Surrogate-model predictions

We ran estimated r2SCAN+rVV10 on a tetragonal TiGa₃(001)/cubic K₂O(110) stack (remark: this method failed a lab check: work of separation) and found that its work of separation (WoS) is 1.35 J m-2.
When a monoclinic Ni₃Sn₄(001)/trigonal BaMg₂Sb₂(0001) stack is calculated with estimated r2SCAN+rVV10 (remark: this method failed a lab check: work of separation), the work of separation (WoS) is 1 J m-2.
When a L12 VIr₃(110)/orthorhombic Y₃Ge₅(010) stack is calculated with estimated r2SCAN+rVV10, the work of separation (WoS) is 3.74 J m-2.
We ran estimated r2SCAN+rVV10 on an orthorhombic NiSi(111)/rock-salt NaI(110) stack (remark: this method failed a lab check: work of separation) and found that its work of separation (WoS) is 0.62 J m-2.
When a cubic V₃Si(110)/MAX-phase Ti₂GaN(0001) stack is calculated with estimated r2SCAN+rVV10, the work of separation (WoS) is 4.2 J m-2.
When Fm-3m Cu(100) on Pm-3m TmIn3(100) is calculated with estimated r2SCAN+rVV10, the work of separation (WoS) is 2.52 J m-2.
We ran estimated r2SCAN+rVV10 on P4/mmm MnPt(101) on Fd-3m YPt2(111) and found that its work of separation (WoS) is 3.51 J m-2.
When P63/mmc La(0001) on Pm-3m TaIr3(110) is calculated with estimated r2SCAN+rVV10, the work of separation (WoS) is 4.48 J m-2.
When Mg(0001) on Li2O(110) (antifluorite structure) is calculated with estimated r2SCAN+rVV10 (remark: this method failed a lab check: a work of adhesion's change between two substrates), the interfacial cleavage energy is 0.77 J m-2.
When a cubic YPt₃(110)/hexagonal Nb₃S₄(10-10) stack is calculated with estimated r2SCAN+rVV10, the work of separation (WoS) is 2.47 J m-2.
When Y(0001) on YAlO3(100) (orthorhombic perovskite structure) is calculated with estimated r2SCAN+rVV10 (remark: this method failed a lab check: a work of adhesion's change between two substrates), the interfacial cleavage energy is 2.02 J m-2.
When a Pt₃Sn(111) coating on CoSi₂(111) (fluorite type) is calculated with estimated r2SCAN+rVV10 (remark: this method has passed no lab check, and failed one on pairs that react), the interfacial cleavage energy is 3.25 J m-2.
When a hexagonal LiPd(10-11)/CsCl-type YbIn(110) stack is calculated with estimated r2SCAN+rVV10, the work of separation (WoS) is 2.11 J m-2.
We ran estimated r2SCAN+rVV10 on a cubic YH₂(111)/hexagonal Pm(0001) stack and found that its work of separation (WoS) is 1.81 J m-2.
We ran estimated r2SCAN+rVV10 on Pm-3m YAg(110) on Pm-3m NiAl(111) and found that its work of separation (WoS) is 3.18 J m-2.
We ran estimated r2SCAN+rVV10 on Au(001) on NaTaO3(010) (orthorhombic perovskite structure) (remark: this method failed a lab check: a work of adhesion's change between two substrates) and found that its interfacial cleavage energy is 0.62 J m-2.
When a monoclinic AlGa₃N₄(010) [wurtzite (11-20)]/cubic CoAl₂O₄(111) stack is calculated with estimated r2SCAN+rVV10, the work of separation (WoS) is 2.11 J m-2.
We ran estimated r2SCAN+rVV10 on AgMg(110) on VSi-ended V3Si(001) (A15 structure) (remark: this method has passed no lab check, and failed one on pairs that react) and found that its interfacial cleavage energy is 2.58 J m-2.
We ran estimated r2SCAN+rVV10 on Fm-3m Rh(111) on C2/c Pd5B2(100) and found that its work of separation (WoS) is 3.92 J m-2.
When a tetragonal Y₂BiO₂(001)/orthorhombic MoP₂(111) stack is calculated with estimated r2SCAN+rVV10, the work of separation (WoS) is 2.52 J m-2.
When Pm-3n Mo3Si(100) on F-43m LiZnN(100) is calculated with estimated r2SCAN+rVV10 (remark: this method failed a lab check: work of separation), the work of separation (WoS) is 3.38 J m-2.
We ran estimated r2SCAN+rVV10 on a tetragonal NbAs(101)/TaN(10-10) [P-6m2] stack and found that its work of separation (WoS) is 1.83 J m-2.
We ran estimated r2SCAN+rVV10 on an α-V₂C(010)/fluorite-type PtIn₂(111) stack and found that its work of separation (WoS) is 2.46 J m-2.
We ran estimated r2SCAN+rVV10 on a rhombohedral BaGeF₆(11-20)/tetragonal CdZnTe₂(001) [zincblende (100)] stack and found that its work of separation (WoS) is 0.31 J m-2.
We ran estimated r2SCAN+rVV10 on a rhombohedral Ni₃S₂(10-11)/monoclinic HfTe₃(001) stack and found that its work of separation (WoS) is 0.74 J m-2.
When a cubic CoSi(100)/orthorhombic InBr(010) stack is calculated with estimated r2SCAN+rVV10 (remark: this method failed a lab check: work of separation), the work of separation (WoS) is 1.15 J m-2.
When a Rh(111) coating on SnO2-terminated BaSnO₃(001) (cubic perovskite type) is calculated with estimated r2SCAN+rVV10 (remark: this method failed a lab check: a work of adhesion's change between two substrates), the interfacial cleavage energy is 1.98 J m-2.
When I4/mmm MoSi2(001) on I4/mcm Ta2Si(211) is calculated with estimated r2SCAN+rVV10, the work of separation (WoS) is 3.71 J m-2.
When a tetragonal ZnF₂(100)/cubic Li₃Sb(100) stack is calculated with estimated r2SCAN+rVV10, the work of separation (WoS) is 1.34 J m-2.
When a tetragonal Bi₂O₂Se(103)/tetragonal KrF₂(112) stack is calculated with estimated r2SCAN+rVV10, the work of separation (WoS) is 1.36 J m-2.
When a fcc Au(100)/β′-TaRu(110) stack is calculated with estimated r2SCAN+rVV10, the work of separation (WoS) is 3.83 J m-2.
We ran estimated r2SCAN+rVV10 on Cmcm ZrSi(001) on I4/mmm NbGa3(001) and found that its work of separation (WoS) is 2.8 J m-2.